Machine-learning estimates, not calculations

{"compound": "theta-Al2O3", "space_group": "C2/m", "system": "Nb occupying one Al site and a single Sb atom replacing Al side by side", "method": "estimated HSE06", "remark": "shallow levels aren't counted", "-1/-2 level, VBM-referenced [eV]": 6.17}
{"compound": "monoclinic HfO2", "system": "Si occupying one Hf site with Fe occupying one Hf site as its nearest neighbour", "method": "ML-estimated HSE06", "fixed-charge binding energy for Fe_Hf(0) + Si_Hf(0) → Fe_Hf–Si_Hf(0) [eV]": 0.38}
{"compound": "β-Ga2O3", "system": "Al on Ga's site next to interstitial N", "method": "ML-predicted HSE06", "fixed-charge binding energy for Al_Ga(0) + N_i(+1) → Al_Ga–N_i(+1) [eV]": 0.08}
{"compound": "hafnon, HfSiO4", "system": "La on Hf's site next to Y on Hf's site", "method": "ML-predicted HSE06", "binding energy (positive if they attract) (Fermi level at the conduction band's bottom) [eV]": -0.32}
{"compound": "GeO2", "system": "interstitial As atoms with charge +5, rutile", "method": "estimated r2SCAN", "kinetic barrier to long-range diffusion [eV]": 1.32}
{"compound": "diamond (C)", "system": "P on C's site next to Pt on C's site", "method": "ML-HSE06", "remark": "shallow levels aren't counted", "+2/+1 charge-state transition energy above the VBM [eV]": 0.11}
{"compound": "zinc-blende InP", "system": "Mg_In-Te_P complex", "method": "estimated HSE06", "binding energy at E_F = the conduction band's bottom [eV]": 0.52}
{"compound": "baddeleyite (ZrO2)", "system": "Cl substituting for O next to Zr in place of one O atom", "method": "estimated HSE06", "remark": "shallow levels aren't counted", "+7/+5 thermodynamic level below the CBM [eV]": 3.13}
{"compound": "4H-SiC", "space_group": "P6₃mc, hexagonal", "system": "complex formed by a gallium atom occupying a carbon lattice site and a vanadium atom occupying a silicon lattice site", "method": "ML-HSE06", "binding energy (positive if they attract) (Ga_C(-1) + vanadium_Si(0) → Ga_C–vanadium_Si(-1)) [eV]": 0.67}
{"compound": "WS2", "system": "interstitial Ge [-2], bulk 2H", "method": "estimated r2SCAN", "kinetic barrier to long-range diffusion [eV]": 1.1}
{"compound": "wurtzite GaN", "system": "Al_Ga-La_Ga pair", "method": "estimated HSE06", "complex binding energy for total charge 0 [eV]": 0.07}
{"compound": "cubic Y2O3", "space_group": "Ia-3", "system": "Ti_Y-Zr_Y complex", "method": "estimated HSE06", "remark": "shallow levels aren't counted", "transition level above valence band (0/-1) [eV]": 5.27}